Output of a DFT surrogate for real and hypothetical materials (not simulated directly)

Zr₆MnCoBi₃ (space group #189) / ML-r2SCAN meta-GGA / formation energy per atom: -0.38 eV/atom
Mg₂InAl₆As₇Se₂ (space group #36) / ML-r2SCAN meta-GGA / formation energy per atom: -0.73 eV/atom
Ba₂TiSnSe₄S₃ (space group #15) / ML-r2SCAN+rVV10 / formation energy per atom: -1.45 eV/atom
Ce₂Zn₂SbAsO₂ (space group #99) / ML-r2SCAN meta-GGA / formation energy per atom: -1.98 eV/atom